# Estimates from a network trained on simulations for real and hypothetical materials (not first-principles results)

compound  space group  functional  G-modulus [GPa]
Dy2Pd3Se10S6  P-1  ML-r2SCAN meta-GGA  13.6
AuK2Rb2  P4/mmm  ML-r2SCAN meta-GGA  3.74
Th2GeTe2  P-3m1  ML-r2SCAN+D4  15.9
Ru4Fe3GaY20  P2/m  ML-r2SCAN meta-GGA  26.1